Estimates from a network trained on simulations for materials that may not exist (not calculations).

crystal	symmetry	system	theory	E_vac − E_VBM [eV]
Ni2FeF6	P42/mnm	(110) surface, from the bulk band edges	ML-r2SCAN+rVV10	5.96